Estimated by a model fitted to DFT

Within ML-predicted HSE06, antimony substituting for gallium next to tin replacing a gallium atom in zinc-blende GaAs (remark: shallow levels aren't counted) is found to have a transition level above valence band (+2/+1) of 1.28 eV.
A complex of substitutional Ba on the Zr sublattice and a Co atom at an interstitial site in monoclinic ZrO2 was studied in ML-HSE06, where its association energy for Ba_Zr(-2) + Co_i(+1) → Ba_Zr–Co_i(-1) equals 0.75 eV.
Within ML-predicted HSE06, the Ge_In-Na_Zn complex in InGaZnO4 (P2/m) (an ordered alloy) (remark: shallow levels aren't counted) is found to have a E(+1/0) − E_VBM of 0.21 eV.
Within ML-estimated HSE06, one Ni atom in an interstitial position paired with a single Ga atom replacing Mo at nearest-neighbour distance in 2H-MoS2 (P63/mmc) is found to have an equilibrium binding energy at mid-gap of 1.38 eV.